* RbNaCeS3 (P21/m): ML-r²SCAN+rVV10 estimated Eg 1.27 eV
* NiP on ZnTe(110): ML-r²SCAN with HSE06 band edges (remark: this method failed a lab check) barrier height ΦBn 1.20 eV
* ScTi2GeBiO8 (R-3c): ML-HSE06 estimated Eg 2.89 eV
* Ag18VN6Se5O18 (P3), (0001) surface: ML-r2SCAN surface energy 0.41 J m⁻²
* KNa3S2(010) surface (C2/m), from the bulk band edges: ML-HSE06 ionisation energy 4.70 eV
* In0.125Al0.3125Ga0.5625P/Al0.75Ga0.25As heterojunction, coherently strained to (001)-oriented InAs: ML-HSE06 + SOC (remark: this method failed a lab check) VBO (first layer − the second layer) 0.02 eV
* Dy4Sb3 (I-43d): ML-r²SCAN+rVV10 (remark: 4f levels left out) estimated Eg 0.00 eV
* sodium(110)/lithium phosphate (110) (lithiophosphate type) stack: ML-r²SCAN+rVV10 with HSE06 band edges barrier height ΦBn 2.92 eV
* neodymium oxyfluoride (NdOF) (R-3m): ML-r²SCAN and HSE06 εs 12.2
* Ca3GaAs3 (P63/m): ML-r2SCAN ΔEf -1.14 eV atom⁻¹
* Mg6SnO8 (Fm-3m): ML-r²SCAN+U bulk modulus 138 GPa
* Na4Al3RhO8 (R-3m): ML-r2SCAN CBM effective mass 1.63 m_0
* SrCaIn14Ir4 (Imm2): ML-r2SCAN free-carrier plasma frequency 3.06 eV
* hexagonal NbAu2(10-10)/rhombohedral boron subphosphide (10-11): ML-r²SCAN+rVV10 with HSE06 band edges (remark: this method failed a lab check) barrier height ΦBn 1.50 eV
* Ba3In2As4 (C2/c), In-on-As antisite defect: ML-HSE06 (remark: further charges may be stable) (0/−) CTL above the VBM 0.62 eV
* GdRu4Sn4In2(001) surface (I-42m): ML-r2SCAN E_vac − EF 4.14 eV
* C22H20N2O8(010) surface (P-1), from the bulk band edges: ML-HSE06 ionisation energy 6.06 eV
* PV3S6 (P-1): ML-HSE06 estimated Eg 0.64 eV
* amorphous Ti52Si48 oxynitride with 40% N: an ML model of a learned potential mass density (ρ) 3.53 g/cm3
* Y2MgRh4Ga3 (C2/m): ML-r2SCAN estimated Eg 0.00 eV
* platinum(001)/ruthenium dioxide (100) (rutile type) stack: ML-r²SCAN+rVV10 (remark: this method failed a lab check) interfacial cleavage energy 2.04 J m⁻²
* WGa4In4(110) surface (I4/mmm): ML-RPBE RPBE-calculated oxygen adsorption energy ΔE_O* -0.06 eV
* amorphous Nb oxynitride with 20% N: ML-r²SCAN with HSE06's shift (remark: a learned potential made the glass; this method failed a lab check) estimated optical band gap (Tauc) 3.37 eV
* glassy Mo36Y32Zr21Al11: ML-r2SCAN (remark: a learned potential made the glass) mass density (ρ) 6.27 g/cm3